ML-r2SCAN+rVV10 shifted to the HSE06 gap gives triclinic C12H11FeNO5Se in P-1, No. 2 a birefringence at 589 nm of 0.21.

ML-r2SCAN gives monoclinic C2 Hf2 Zr1 in C2/m, No. 12 an interband ε2 (0.5 eV) of 29.